Values estimated by a neural network for known or invented materials (not first-principles results).

At the ML-r²SCAN level, a v_W× center in Zr3WIr4 (Pmmm, orthorhombic) (W-rich) shows a unrelaxed formation energy of 1.48 eV.
According to ML-r²SCAN, a v_Ga× center in ZnGaON (Pmc2_1, orthorhombic) (Ga-rich) has a unrelaxed formation energy of 8.4 eV.
According to ML-r²SCAN, a neutral P vacancy in Hg2SnGeP4 (I-4) (P-rich) has a unrelaxed formation energy of 1.99 eV.
According to ML-r²SCAN, a v_O× center in BSbO4 (P6_222, hexagonal) (O-rich) has a unrelaxed formation energy of 4.14 eV.
According to ML-r²SCAN, a v_O× center in Mg3Ta6O11 (P-3m1, trigonal) (O-rich) has a unrelaxed formation energy of 5.9 eV.
At the ML-r²SCAN level, a v_Sc× center in Sc2W3C5 (R-3m, rhombohedral) (Sc-rich) shows a unrelaxed formation energy of 5.2 eV.
According to ML-r2SCAN+rVV10, a v_Zn× center in TiZn4Ge3O12 (P2_1, monoclinic) (Zn-rich) has a unrelaxed formation energy of 7.4 eV.
According to ML-r²SCAN, a v_Ra× center in RaGa4O7 (P6_3/m, hexagonal) (Ra-rich) has a unrelaxed formation energy of 11.3 eV.
According to ML-r²SCAN, a v_Ga× center in Ca2GaO2(AsO4) (Cmc2_1, orthorhombic) (Ga-rich) has a unrelaxed formation energy of 10.4 eV.
At the ML-r²SCAN level, a v_O× center in Sr3Sc2Ti3O12 (Ia-3d, cubic) (O-rich) shows a unrelaxed formation energy of 6.5 eV.
According to ML-r²SCAN, a v_Ir× center in Ta3Ir3C (Fd-3m, cubic) (Ir-rich) has a unrelaxed formation energy of 2.55 eV.
According to ML-r²SCAN, a neutral Ge vacancy in Mn3Al9Ge (P63/mmc) (Ge-rich) has a unrelaxed formation energy of 1.53 eV.
According to ML-r²SCAN, a v_Fe× center in Sr3FeN3 (P6_3/m, hexagonal) (Fe-rich) has a unrelaxed formation energy of 6.6 eV.
At the ML-r²SCAN level, a v_In× center in LaIn (Fdd2, orthorhombic) (In-rich) shows a unrelaxed formation energy of 2.06 eV.
According to ML-r²SCAN, a v_In× center in ScIn3 (Pm-3m, cubic) (In-rich) has a unrelaxed formation energy of 0.72 eV.
At the ML-r2SCAN+rVV10 level, a v_Ir× center in Gd7IrI12 (Imm2, orthorhombic) (Ir-rich) shows a unrelaxed formation energy of 2.89 eV.
According to ML-r2SCAN+rVV10, a v_Cu× center in Cu2MgSnTe3S (Cm, monoclinic) (Cu-rich) has a unrelaxed formation energy of 0.61 eV.
At the ML-r²SCAN level, a v_O× center in NdGaO3 (Pcca, orthorhombic) (O-rich) shows a unrelaxed formation energy of 5.4 eV.
At the ML-r²SCAN level, a v_Sr× center in SrAl4O7 (C2/c, monoclinic) (Sr-rich) shows a unrelaxed formation energy of 11.9 eV.
At the ML-r²SCAN level, a v_Sr× center in SrAsAl3 (Cmcm, orthorhombic) (Sr-rich) shows a unrelaxed formation energy of 2.93 eV.
According to ML-r²SCAN, a neutral O vacancy in BiPbO3 (Pnma) (O-rich) has a unrelaxed formation energy of 1.69 eV.
According to ML-r²SCAN, a neutral Rh vacancy in CoHgRh4S8 (F-43m) (Rh-rich) has a unrelaxed formation energy of 3.62 eV.
According to ML-r²SCAN, a neutral Mg vacancy in Mg3ZrZn3Ag10Pd12 (Pc) (Mg-rich) has a unrelaxed formation energy of 2.41 eV.
According to ML-r²SCAN, a neutral Be vacancy in Sc28Be7Cd3Cu (Im-3m) (Be-rich) has a unrelaxed formation energy of 1.55 eV.